Estimates, from a fitted model

Columns: ML-estimated band gap [electron volts]; ML-estimated static dielectric constant ε(0)
K2FeI5O15, 2.5 10
Y2CoPbO6, 1.8 16
PbSe0.2S0.8, 0.36 220
tetragonal AlSiAgSe4 (I-4), 2.9 9
Al(BrO3)3, 5.3 7.0
Mn2VScO8, 1.7 14
Ta4Pb0.95Ca0.05O11, 4.0 56
Na3MgGa9Te16, 1.5 12